Compound	Symmetry	Theory	Remark	Result
PbHf0.5Ge0.5O3/LaGa0.5In0.5O3 on PbHf0.5Ge0.5O3(001)	-	an ML model of a dielectric-dependent hybrid+SOC	this method failed a lab check	conduction band offset of LaGa₀.₅In₀.₅O₃ with respect to PbHf₀.₅Ge₀.₅O₃ 1.1 eV
interface between CaSn₃ and Si (001), with segregated Ti	-	ML-r2SCAN with HSE06 band edges	this method failed a lab check	electron barrier height 0.3 eV
monoclinic Sc₃SnSe₂	C2/m	ML-r2SCAN	-	shear elastic modulus 45 GPa
amorphous Ge39Sb23Se29S9	-	ML-r2SCAN+rVV10	a learned potential made the glass	formation energy relative to the pure elements 0.0 eV/atom
monoclinic InTaO	C2/m	ML-r2SCAN	-	predicted band-gap energy 0.0 eV
triclinic KLiHfO₆	P1̄	ML-r2SCAN+U	-	formation energy -1.9 eV/atom
monoclinic Mn₃Cr₅S₁₆	Cm	ML-r2SCAN+U	-	formation energy -0.7 eV/atom
monoclinic RbSi₄Ge₈Pt₄	C2	ML-r2SCAN	-	shear elastic modulus 49 GPa